Estimates, from a fitted model

Columns: ML-estimated bandgap [eV]; ML-estimated linear thermal expansivity [ppm/K]; ML-estimated thermal conductivity k [W/(m K)]; ML-estimated polycrystalline bulk modulus [gigapascals]; ML-estimated Debye temperature θ_D [K]
In0.9Al0.1As0.1P0.9 | 1.5 5.1 9.1 69 304
GeNa2Se3 | 2.4 23 0.98 22.5 189
Si0.02Ge0.98 | 0.74 6.5 16.8 74 367
P212121 Cs2ZnGe2.76Sb0.24Se8 | 2.1 19 0.61 17.7 159
Sc0.6Gd0.4VO4 (scandium gadolinium vanadium oxide) | 3.4 5.1 5.8 140 450
Ga2SiPbO0.04Se5.96 | 2.2 11 0.66 34.9 192
BaCrS4 (barium chromium sulfide) | 1.4 13 1.49 32.9 222
H3O6SbSr2 | 4.4 15 1.90 69 381
Mg0.99Ca0.01O (magnesium calcium oxide) | 7.7 11 32.0 161 931
K7RbW4O16 (potassium rubidium tungsten oxide) | 5.5 32 1.33 28.6 215
Mg0.86Cd0.14S (magnesium cadmium sulfide) | 4.2 15 2.41 73 447
Zn0.02Cd0.98S | 2.5 3.7 9.7 61 218
cubic Cs2NaBiCl5.88Br0.12 (#225) | 3.3 32 0.417 20.0 170
NaBi5Se8 (sodium bismuth selenide) | 0.53 17 0.69 42.5 167
Li2CdI4 (lithium cadmium iodide) | 3.9 30 0.70 14.6 128
GeNa2O4Sr | 4.8 16 2.71 69 406
Pr3Mo0.1W0.9O6Cl3 | 3.4 12 1.43 100 331
CuGa0.53Al0.47O2 | 2.8 7.4 5.5 189 532
orthorhombic LaTaMg2N4 (lanthanum tantalum magnesium nitride) (#31) | 2.8 7.7 4.76 120 424
CsScS2 (cesium scandium sulfide) | 3.2 16 1.78 49.8 288
Al2GaSb3 (aluminum gallium antimonide) | 1.3 5.1 16.3 57 288
ClCrEu2O4 | 2.2 10 4.49 106 352
Ba2S5SnTe | 2.0 15 0.77 32.5 219
Bi2S0.15Se2.85 | 0.53 16 0.77 39.6 173